| formula | space group | functional | bulk modulus B [GPa] |
|---|---|---|---|
| Ag₅Al₃ | Cmmm | ML-DFT-r2SCAN | 108 |
| RaCu₃TiTc₃O₁₂ | R3̄ | ML-r2SCAN+U | 216 |
| YMn₅Si₂ | Immm | ML-DFT-r2SCAN | 84 |
| LiAgGe | P6₃/mmc | ML-DFT-r2SCAN | 62 |
| KNaSrMgSbAs | Pmc2₁ | ML-r2SCAN+rVV10 | 30.7 |
| BaSc₅Zn₄ | P4/mmm | ML-DFT-r2SCAN | 54 |
| NbVNiPt | Pmmm | ML-DFT-r2SCAN | 221 |
| HfNiGe | Pnma | ML-DFT-r2SCAN | 172 |